ML-HSE06 hybrid DFT predicts that DyMn7V6Cu3O33 (P63mc) (remark: 4f levels left out) has an estimated band gap of 1.79 eV.
ML-r2SCAN meta-GGA predicts that SiO₂/HfO₂ (amorphous, oxide dipole layer with La/Ti = 50/50) (remark: a learned potential made the glass; this method failed a lab check; the HfO2 is largely crystalline) has a threshold voltage shift of -0.355 V.
ML-HSE06 hybrid DFT gives Hg₃Eu₄Te₉ (Cm) an estimated band gap of 0.00 eV.
ML-r2SCAN meta-GGA gives the (211) Ni₃H₄ surface (Pm3̄m) a surface energy per unit area of 1.08 J m-2.